Machine-learning estimates for known or invented materials:

When ZnLa2O4 (P-1) is calculated with ML-r²SCAN+U, the bandgap calculated with spin–orbit coupling (SOC) is 3.49 eV.